Predictions of a model fitted to DFT for real and hypothetical materials:

[ML-r²SCAN with hybrid band edges] film of amorphous Lu0.6Ca0.4O1.3 on 4H-SiC (remark: a learned potential made the glass; this method failed a lab check): electron barrier = -0.27 eV
[ML-r2SCAN] Fe in Au at 800 K: free energy of segregation to grain boundaries = -0.10 eV
[an ML model of a learned potential] amorphous Mg oxynitride with 32% N: density = 2.92 g/cm³
[ML-r2SCAN] VPd6Bi (P4/mmm): shear modulus = 53 GPa
[ML-r²SCAN+rVV10] bilayer of NbReTe4 (remark: this method failed a lab check): work of separation = 0.347 J/m²
[ML-r2SCAN] amorphous HfO2 with a Mo3Zn metal gate (remark: a learned potential made the glass; this method failed a lab check): effective work function = 3.88 eV
[ML-r²SCAN+U and HSE06] TiMnGa2O6 (P2_1/c, monoclinic): electronic permittivity = 4.40
[an ML model of a dielectric-dependent hybrid + spin-orbit coupling] β-Al1.5Ga0.5O3/β-Al0.75Ga1.25O3 heterojunction, (001) orientation, at the in-plane lattice constant of β-Al0.5Ga1.5O3 (remark: this method failed a lab check): electron barrier from the first layer into the second = -0.67 eV